Machine-learning estimates, not calculations

compound & method & remark & W_sep [J m⁻²] \\
\hline
R-3c AlF3(0001)/P6_3/mmc BN(0001) & surrogate r2SCAN+rVV10 & - & 0.15 \\
P4/mbm Nb3Si2(110)/P6_3/m Nb3Se4(10-10) & surrogate r2SCAN+rVV10 & - & 2.12 \\
P6_3/mmc Ti(0001)/Fm-3m PrN(100) & surrogate r2SCAN+rVV10 & this method failed a lab check: work of separation & 2.75 \\
P4_12_12 TeO2(101)/F-43m AgI(100) & surrogate r2SCAN+rVV10 & - & 0.39 \\
Fm-3m Ir2P(110) on P63/mmc Pt2Si3(0001) & surrogate r2SCAN+rVV10 & - & 3.25 \\
Ga(010) on top of ScB2(10−11) (aluminium diboride type) & surrogate r2SCAN+rVV10 & this method has passed no lab check, and failed one on pairs that react & 2.31 \\
Pm-3m LaSn3(111) on R-3m YOF(0001) & surrogate r2SCAN+rVV10 & this method failed a lab check: work of separation & 0.5 \\
Pm-3m ScRh3(100) on Fm-3m Ca(111) & surrogate r2SCAN+rVV10 & - & 3.16 \\
I4/mmm Nd2O2Te(103)/F-43m CdSe(110) & surrogate r2SCAN+rVV10 & - & 0.65 \\
R-3 CaPdF6(01-12)/Pnma YScO3(001) & surrogate r2SCAN+rVV10 & - & 1.5 \\
V(110) on top of Sr-terminated SrZrO3(010) (orthorhombic perovskite type) & surrogate r2SCAN+rVV10 & this method failed a lab check: a work of adhesion's change between two substrates & 1.47 \\
Hf(0001) on top of Li3PO4(010) (lithiophosphate type) & surrogate r2SCAN+rVV10 & this method failed a lab check: a work of adhesion's change between two substrates & 0.84 \\
P6_222 NbGe2(10-10)/Pnma SrY2O4(001) & surrogate r2SCAN+rVV10 & this method failed a lab check: work of separation & 1.54 \\
Pm-3m BaSnO3(100)/R-3m NaInSe2(10-14) & surrogate r2SCAN+rVV10 & - & 1.24 \\
I4/mmm SrGa4(103)/I4_1/a SrWO4(101) & surrogate r2SCAN+rVV10 & this method failed a lab check: work of separation & 0.63 \\
Fm-3m HfO2(111)/Pnma BaCl2(001) & surrogate r2SCAN+rVV10 & - & 0.47 \\